{"compound": "Nb2O5", "space_group": "C2/c", "system": "substitutional W on the Nb site (W_Nb)", "method": "ML-HSE06", "remark": "further charges may be stable", "(0/-) charge transition level above the VBM [eV]": 3.9}
{"compound": "Y2Sc4V3O12", "space_group": "P-1", "system": "Sc on V's site", "method": "ML-HSE06", "remark": "further charges may be stable", "(0/-) charge transition level above the VBM [eV]": 2.6}
{"compound": "CuGa2AsSe2", "space_group": "I-4m2", "system": "substitutional C on the As site (C_As)", "method": "ML-HSE06", "remark": "further charges may be stable", "(0/-) charge transition level above the VBM [eV]": 0.0}
{"compound": "Mg2ZnO3", "space_group": "P-3m1", "system": "substitutional Li on the Mg site (Li_Mg)", "method": "ML-r²SCAN with HSE06 band edges", "remark": "further charges may be stable", "(0/-) charge transition level above the VBM [eV]": 0.9}
{"compound": "NaSmSe2", "space_group": "R-3m", "system": "Sb on Sm's site", "method": "ML-r²SCAN+rVV10 with HSE06 band edges", "remark": "further charges may be stable; 4f levels left out", "(0/-) charge transition level above the VBM [eV]": 2.2}
{"compound": "GaAl2Sb3", "space_group": "Cc", "system": "Mg on Al's site", "method": "ML-r²SCAN+rVV10 with HSE06 band edges", "remark": "further charges may be stable", "(0/-) charge transition level above the VBM [eV]": 0.0}
{"compound": "MgF2", "space_group": "P42/mnm", "system": "substitutional S on the F site (S_F)", "method": "ML-r²SCAN with HSE06 band edges", "remark": "further charges may be stable", "(0/-) charge transition level above the VBM [eV]": 5.8}
{"compound": "BiSb7Te12", "space_group": "C2/m", "system": "substitutional Sn on the Bi site (Sn_Bi)", "method": "ML-r²SCAN+rVV10 with HSE06 band edges", "remark": "further charges may be stable", "(0/-) charge transition level above the VBM [eV]": 0.0}
{"compound": "SrLi2WO5", "space_group": "Pca21", "system": "vacant O site (Va_O)", "method": "ML-HSE06", "remark": "further charges may be stable", "(0/-) charge transition level above the VBM [eV]": 4.7}
{"compound": "BaZn(BO3)F", "space_group": "P-6", "system": "Cl on O's site", "method": "ML-r²SCAN with HSE06 band edges", "remark": "further charges may be stable", "(0/-) charge transition level above the VBM [eV]": 4.8}
{"compound": "Cs2AlTiO3N", "space_group": "R3", "system": "Al on the Cs site (Al_Cs)", "method": "ML-r²SCAN with HSE06 band edges", "remark": "further charges may be stable", "(0/-) charge transition level above the VBM [eV]": 3.9}
{"compound": "La3InO6", "space_group": "R-3", "system": "In on the La site (In_La)", "method": "ML-HSE06", "remark": "further charges may be stable", "(0/-) charge transition level above the VBM [eV]": 4.2}
{"compound": "In2TiO5", "space_group": "Pnma", "system": "N on O's site", "method": "ML-r²SCAN with HSE06 band edges", "remark": "further charges may be stable", "(0/-) charge transition level above the VBM [eV]": 1.7}
{"compound": "HgIn4P4S", "space_group": "I-4", "system": "substitutional Mg on the In site (Mg_In)", "method": "ML-HSE06", "remark": "further charges may be stable", "(0/-) charge transition level above the VBM [eV]": 0.0}
{"compound": "La2SnS5", "space_group": "Pbam", "system": "substitutional Mg on the La site (Mg_La)", "method": "ML-DD-RSH-CAM", "remark": "further charges may be stable", "(0/-) charge transition level above the VBM [eV]": 0.0}
{"compound": "YMnInO5", "space_group": "Pbam", "system": "substitutional K on the Mn site (K_Mn)", "method": "ML-HSE06", "remark": "further charges may be stable", "(0/-) charge transition level above the VBM [eV]": 1.1}